Formula & Method & Remark & ΔE$_{form}$ [eV per atom] \\
\hline
Se-S-Ga glass (18 at.% S and 5 at.% Ga, balance Se) & ML-r2SCAN+rVV10 & a learned potential made the glass & 0.0 \\
B$_{0.912}$N$_{0.088}$:H glass (32 at.% H, ρ = 2.498 g/cm³) & ML-r2SCAN+rVV10 & a learned potential made the glass & 0.1 \\
glassy Ni-Mg-P (34 at.% Mg and 4 at.% P, balance Ni) & ML-r2SCAN & a learned potential made the glass & -0.1 \\
Hf-H glass (49 at.% H, balance Hf, ρ = 1.790 g/cm³) & ML-r2SCAN+rVV10 & a learned potential made the glass & -0.4 \\
tellurium lanthanum silicon oxide glass (La/(Te+La+Si) = 0.3, Si/(Te+La+Si) = 0.21) & ML-r2SCAN+rVV10 & a learned potential made the glass & -2.3 \\
Se-Te-Zr glass (11 at.% Te and 4 at.% Zr, balance Se) & ML-r2SCAN+rVV10 & a learned potential made the glass & 0.0 \\
amorphous Al76Hf24 oxynitride with 22% N & ML-r2SCAN+rVV10 & a learned potential made the glass & -2.9 \\
silicon aluminum titanium oxide glass (Al/(Si+Al+Ti) = 0.22, Ti/(Si+Al+Ti) = 0.08) & ML-r2SCAN+rVV10 & a learned potential made the glass & -3.0 \\
amorphous Ba59Si19Ta12Co10 oxide & ML-r2SCAN+rVV10 & a learned potential made the glass & -3.1 \\
O-P-N-Ge glass (26 at.% P, 22 at.% N and 15 at.% Ge, balance O, ρ = 1.964 g/cm³) & ML-r2SCAN+rVV10 & a learned potential made the glass & -1.3 \\
amorphous Mo45Co39Ni16 & ML-r2SCAN & a learned potential made the glass & 0.2 \\
glassy TiNi (atomic ratio Ti:Ni = 75:25) & ML-r2SCAN & a learned potential made the glass & -0.1 \\